Rough figures, taken from calculations and perturbed at random

Task: estimate the approximate hybrid DFT (HSE06) result for F on O's site next to a vacancy of Al in θ-Al2O3 (C2/m).
Answer: E(2-/1-) - E<sub>VBM</sub> 1.37 eV

Q: What does approximate hybrid DFT (HSE06) give for an O–N defect pair (OC–NC) in 3C-SiC?
A: The E(1+/2+) - E<sub>VBM</sub> is 1.96 eV.

Task: estimate the approximate hybrid DFT (HSE06) result for a Si–Sc defect pair (SiHf–ScHf) in m-HfO<sub>2</sub> (remark: the host may rearrange around Sc_Hf–Si_Hf(+1)).
Answer: E(1+/2+) - E<sub>VBM</sub> 0.29 eV

Q: What does approximate hybrid DFT (HSE06) give for In on Si's site next to Se on Si's site in diamond cubic Si (Fd-3m) (remark: at or just beyond a band edge in HSE06)?
A: The acceptor ionization energy (1-/0) is 1.38 eV.

Task: estimate the approximate hybrid DFT (HSE06) result for a vacancy–O defect pair (VAl–OAs) in AlAs.
Answer: E(2-/1-) - E<sub>VBM</sub> 1.28 eV

Q: What does approximate hybrid DFT (HSE06) give for Ca on Ga's site next to a vacancy of Ga in wurtzite GaN (P63mc) (remark: the host may rearrange around Ca_Ga–v_Ga(0); the host may rearrange around Ca_Ga–v_Ga(-1); Ca_Ga–v_Ga can rearrange into a lower defect)?
A: The acceptor ionization energy (1-/0) is 1.67 eV.

Task: estimate the approximate hybrid DFT (HSE06) result for a Li–Be defect pair (LiAl–BeAl) in AlN.
Answer: E(2-/1-) - E<sub>VBM</sub> 2.03 eV

Task: estimate the approximate hybrid DFT (HSE06) result for a Ta–La defect pair (TaZr–LaZr) in m-ZrO<sub>2</sub>.
Answer: acceptor ionization energy (1-/0) 5.03 eV

Q: What does approximate hybrid DFT (HSE06) give for a Sn–S defect pair (SnC–SC) in C (Fd-3m)?
A: The E(1+/2+) - E<sub>VBM</sub> is 1.89 eV.

Task: estimate the approximate hybrid DFT (HSE06) result for a vacancy–N defect pair (VO–NO) in ZnGaInO<sub>4</sub> (P2/m) (ordered mixed crystal) (remark: the host may rearrange around N_O–v_O(+7); N_O–v_O(+7) may not be converged; N_O–v_O(+6) may not be converged).
Answer: E(6+/7+) - E<sub>VBM</sub> 0.79 eV

Task: estimate the approximate hybrid DFT (HSE06) result for N on O's site next to Ta on Hf's site in HfZrO4 (Pc) (an ordered alloy).
Answer: E(2+/3+) - E<sub>VBM</sub> 1.65 eV

Q: What does approximate hybrid DFT (HSE06) give for antisite Ga on the As sublattice (GaAs) in GaAs?
A: The E(0/1+) - E<sub>VBM</sub> is 0.56 eV.